According to ML-r2SCAN meta-GGA, the neutral V_Rh defect in SrAlIn₂Ni₂SbRh₄ in P1, #1 (Rh-rich growth conditions) has a defect formation enthalpy ΔH_f of 0.8 eV.
At the ML-r2SCAN+rVV10 level, the chalcopyrite MgSnSb₂ (110) surface (from the bulk band edges) shows a VBM depth below vacuum of 4.9 eV.
According to ML-r2SCAN meta-GGA, a-Ga₀.₅₁Mg₀.₃₂La₀.₀₉Si₀.₀₈O₁.₃₈ (remark: a learned potential made the glass) has an energy of formation (E_form) of -2.6 eV/atom.
According to ML-HSE06 hybrid DFT, Li₂AgVS₄ in P4̄2m, #111 has an electronic contribution to the dielectric constant of 3.8.